Surrogate-model predictions

beta-Ga2O3 in C2/m, C on Ga's site next to Fe on Ga's site by ML-predicted HSE06 (remark: shallow levels aren't counted) => depth of the +2/+1 level below the CBM 3.48 eV
bixbyite Sc2O3, Na_Sc + V_Sc complex, q = -5 by estimated r2SCAN => migration barrier 2.33 eV
wurtzite ZnO, P_O-Ni_i complex by surrogate HSE06 (remark: shallow levels aren't counted) => ε(+3/+2) − E_V 0.25 eV
zircon, ZrSiO4, nearest-neighbor pair of a Nb atom occupying a Si site and Lu substituting for Zr by ML-HSE06 => Fermi-level-dependent binding energy at mid-gap 0.42 eV